Estimates from a network trained on simulations for possibly hypothetical materials (not simulated directly)

MgIn10Se10S6 (Cm, No. 8), temperature: 300; ML-r2SCAN+rVV10; directionally averaged lattice thermal conductivity κ_l at 300 K for a monoisotopic composition (Peierls–Boltzmann equation, r2SCAN): 1.80 W m-1 K-1
PtSn on 4H-SiC(0001); ML-r2SCAN; energy per unit interface area: 1.38 J m-2
dinickel germanide (Pmmn, No. 59); ML-r2SCAN; formation energy from the elements: -0.23 eV atom⁻¹
In0.9375Ga0.0625P/In0.0625Ga0.9375As0.875P0.125 on GaAs(001); ML-HSE06 + SOC (remark: this method failed a lab check); conduction-band edge of In0.0625Ga0.9375As0.875P0.125 above that of In0.9375Ga0.0625P: 0.14 eV
SnI2 (2L); ML-r2SCAN+rVV10 (remark: this method failed a lab check); work of separation W_sep: 0.186 J m-2
ZnS0.375Te0.625/CdSe on In0.8125Al0.1875As(001); ML-HSE06 + SOC (remark: this method failed a lab check); conduction-band edge of CdSe above that of ZnS0.375Te0.625: -0.96 eV
melt-quenched amorphous 73.1MgO–25.4SiO2–1.5Ta2O5 (mol%); ML-r2SCAN (remark: a learned potential made the glass); ΔE_f: -2.90 eV atom⁻¹
In0.75Ga0.25As/AlAs0.4375P0.5625 on Al0.875Ga0.125As(001); ML-HSE06 + SOC (remark: this method failed a lab check); conduction-band edge of AlAs0.4375P0.5625 above that of In0.75Ga0.25As: 0.43 eV